Machine-learning estimates, not calculations

Within ML-estimated HSE06, As on Ga's site next to a vacancy of O in monoclinic Ga2O3 is found to have a pair binding energy (As_Ga(0) + v_O(0) → As_Ga–v_O(0)) of 0.82 eV.